Estimates, from a fitted model

For each compound: ML-estimated formation enthalpy [eV/atom]; ML-estimated thermal conductivity [W/(m K)]; ML-estimated polycrystalline bulk modulus [GPa]
Cr4Co2AgSbSe10 -0.56, 1.13, 65
Dy4SCd -0.83, 2.03, 66
KSrI3 -1.85, 0.66, 14.5
CsSc3F10 -4.12, 2.64, 56
F6Na2Sr -2.82, 2.12, 36.3
AsF3 -2.19, 1.29, 9.1
PtI2 -0.16, 2.54, 21.7
monoclinic GaSBr7 [Pc] -0.50, 0.78, 9.1